Estimates, from a fitted model

# ML-estimated enthalpy of formation from the elements [eV per atom]; ML-estimated average atomic volume [Å³/atom]; ML-estimated highest Raman-active frequency [cm-1]; ML-estimated Debye θ [kelvins]; ML-estimated bulk modulus K [gigapascals]
C2/m CoCl3 -0.88, 21.6, 391, 220, 22.5
tristrontium dibismuthide -0.99, 38.3, 134, 160, 33.6
LiSb -0.44, 22.5, 280, 220, 28.8
Mg0.11Fe0.89O -1.64, 10.23, 566, 480, 160
Al3GaSbP3 -0.55, 22.3, 438, 410, 80
Pd3S5 -0.26, 19.18, 451, 240, 41.0
Fe2Zn -0.02, 12.68, 281, 390, 128
Na6InBN4 -0.42, 15.16, 1319, 360, 46.8
Sr3Zn3Ga2N6 -0.64, 13.74, 624, 440, 112
RuSO -0.99, 12.35, 595, 540, 224
P312 IrTePbO6 -1.10, 14.04, 704, 300, 100
BaIrSn3 -0.58, 25.7, 189, 220, 70
tetragonal PrSeF (P4/nmm, No. 129) -3.16, 19.70, 295, 310, 93
K8SnSe6 -1.25, 33.4, 223, 180, 18.3
Li6SrSO7 -2.39, 10.49, 1055, 530, 64
TiGa2 -0.44, 15.83, 278, 430, 108
Eu2TeMoBrO7 -2.45, 16.04, 849, 280, 69
Cc CoH6SO7 -1.24, 8.99, 3458, 430, 38.1
Re3P7 -0.47, 14.59, 532, 560, 212
tellurium dichloride -0.51, 29.7, 314, 150, 14.9
PrClS -2.56, 23.9, 295, 280, 66
R-3m EuNaO2 -2.81, 14.43, 461, 370, 90
La3Si2O8Br -3.52, 14.91, 986, 400, 108
BeAl2H8 -0.03, 11.70, 2287, 470, 14.5
Sr3S7Mo3Se2 -1.41, 21.8, 425, 270, 61
AlCo2Sn -0.33, 13.33, 321, 410, 164
K2NaTbCl6 -2.42, 28.5, 279, 210, 19.7
Ga0.8Sc0.2N -0.96, 11.90, 721, 580, 178
YMgRh4 -0.50, 16.70, 297, 320, 158
Sb4Br2S5 -0.40, 25.9, 328, 180, 22.8
RbAgSe -0.79, 28.4, 151, 180, 28.1
orthorhombic InBCr (Cmcm, No. 63) -0.12, 12.89, 690, 430, 134